At the ML-r2SCANh level, As3Cs6In in P2_1/m, no. 11 shows an E_f of -0.6 eV/atom.

At the ML-r2SCAN level, Mg2O8Ti3 in Cmc2_1, no. 36 shows an E_f of -3.2 eV/atom.

At the ML-r2SCAN level, RhPdC2 in Fm-3m shows an E_f of 0.3 eV/atom.

According to ML-r2SCAN+U, Cr3InO6 in P-3m1, no. 164 has an E_f of -2.2 eV/atom.

At the ML-r2SCAN+rVV10 level, C14H15N3O5S2 in C2, no. 5 shows an E_f of -0.2 eV/atom.

At the ML-r2SCAN level, CoLaSn2 in Cmcm, no. 63 shows an E_f of -0.5 eV/atom.

According to ML-r2SCAN, As2Co4SbTaZr6 in Pm, no. 6 has an E_f of -0.6 eV/atom.

At the ML-r2SCAN level, BaCdNi2 in Pmma, no. 51 shows an E_f of -0.1 eV/atom.

According to ML-r2SCAN, LaPdAgGe2 in I-4m2 has an E_f of -0.7 eV/atom.

According to ML-r2SCAN+rVV10, C9H11N3O2Cr in Cc, no. 9 has an E_f of -0.2 eV/atom.

At the ML-r2SCAN level, Al2Co2RuScSi2 in P1, no. 1 shows an E_f of -0.6 eV/atom.

According to ML-r2SCAN, Ca3Rh2 in P4/mbm, no. 127 has an E_f of -0.3 eV/atom.

According to ML-r2SCAN, CrSiTa in P-62m, no. 189 has an E_f of -0.4 eV/atom.

According to ML-r2SCAN, Co9Ni2Ba26 in P-3m1 has an E_f of 0.1 eV/atom.

According to ML-r2SCAN+rVV10, C18H22LaN4O6 in P-1, no. 2 has an E_f of -0.4 eV/atom.

According to ML-r2SCAN+rVV10, CH6Br6N3Sb in P21/c has an E_f of -0.5 eV/atom.